Surrogate-model predictions

[ML-predicted r2SCAN+rVV10] Cs2PbCl6(110) [Fm-3m] on a ZrS3(001) [P21/m] substrate: work of separation = 0.17 J m⁻²
[ML-predicted r2SCAN+rVV10] HfO2(111) [Fm-3m] on a Rb2Te(111) [Fm-3m] substrate: work of separation = 0.28 J m⁻²
[ML-predicted r2SCAN+rVV10] GaS(0001) [P63/mmc] on a K2Pt(111) [Fm-3m] substrate: work of separation = 0.29 J m⁻²
[ML-predicted r2SCAN+rVV10] Pd2B(110) [Pnnm] on a MgV2O6(10-1) [C2/m] substrate (remark: this method failed a lab check: work of separation): work of separation = 0.86 J m⁻²